Estimates, from a fitted model

# ML-estimated Debye temperature [K]; ML-estimated Young's modulus [gigapascals]
Ca11V4O24 | 474, 106
K2Ca3P3 [P-6m2] | 306, 48.0
Li0.276K0.024PS2 | 223, 23.8
TaSe0.8Te1.2 [#164] | 163, 60
La2Bi6P3Ru5 | 225, 115
AgAs2Lu | 239, 101
EuRhSn4Ge2 | 211, 84
Ir6W6C | 354, 440
Y5Sn4 | 255, 90
Y7Pd3 | 200, 47.2
Ti0.45W0.55B2 | 776, 559
InFe6GeB2 | 411, 208
ErPt2Si | 282, 187
Pb2Pt | 149, 63
VAlTl2 | 198, 88
Nb0.86Hf0.14 | 243, 85